To the reader: each result here is what a machine-learned model estimates the named functional would give, not a calculation or measurement. Some random noise has been added.

For reference, the ML-r2SCAN+rVV10 work of separation after relaxation for the TiAl(101)/rutile-structured IrO2(100) stack with fluorine at a dose of 1.4e14 cm^-2 between the layers (remark: this method has passed no lab check, and failed one on pairs that react) is 5.04 J/m2.
In this work, the relaxed interfacial work of separation for scheelite-structured HfGeO4(001) coated with Au(001), with 6.8 atoms of hydrogen per square nanometre at the boundary (remark: not checked against measurements) at the ML-r²SCAN level is 0.2 J/m2.
If you need the relaxed interfacial work of separation for the Cd(0001)/HfO2(001) (baddeleyite type) boundary decorated with 1/3 ML of chlorine (remark: not checked against measurements), ML-r²SCAN gives about 0.53 J/m2.
As for the Co(0001)/zircon-structured ZrSiO4(100) interface with 3.8 atoms/nm² of hydrogen (remark: this method failed a lab check: a work of adhesion's change between two substrates), the relaxed film-substrate work of separation with ML-r2SCAN+rVV10 comes out at about 0.8 J/m2.
The interfacial work of separation (both surfaces relaxed, impurity retained by the one that binds it more strongly) obtained with ML-r²SCAN for the Cu(001)/Ta-terminated aluminium diboride-structured TaB2(0001) interface with 7.6 oxygen atoms per square nanometre (remark: not checked against measurements) is 1.4 J/m2.
The relaxed separation work for Na(110) bonded to bixbyite-structured Sc2O3(110) with 6.6e14 atoms/cm² of fluorine in between (remark: this method failed a lab check: a work of adhesion's change between two substrates), according to ML-r2SCAN+rVV10, is about 1.1 J/m2.
For a system consisting of the Rh(001)/ZrO2(100) (polar orthorhombic hafnia type) junction incorporating 9.7 atoms/nm² of fluorine (remark: this method failed a lab check: a work of adhesion's change between two substrates), the ML-r2SCAN+rVV10 relaxed separation energy per unit area is 1.9 J/m2.
For Sn(100)/wurtzite-structured GaN(10-10) with fluorine at an areal density of 5.2 nm^-2 between film and substrate (remark: not checked against measurements), the relaxed film-substrate work of separation expected from ML-r²SCAN is about 1.38 J/m2.
The short answer is that the ML-r2SCAN+rVV10 relaxed film-substrate work of separation for Fe2P-structured Pd2Si(11-21) covered first with 13.2 hydrogen atoms per square nanometre and then with Cu(001) (remark: this method has passed no lab check, and failed one on pairs that react) is about 1.91 J/m2.
